Properties predicted by machine learning for known or invented materials:

Dy2AlS in Cmcm, (111) surface by ML-r2SCAN → work function 3.29 eV
HfAlMoPd in P4/nmm, (111) surface by ML-r2SCAN → work function 4.18 eV
Mg<sub>2</sub>PdZn in Cmcm, (111) surface plane by ML-r2SCAN → work function 3.75 eV
Rh<sub>3</sub>InPb in R-3m, (02-21) surface plane by ML-r2SCAN → work function 4.43 eV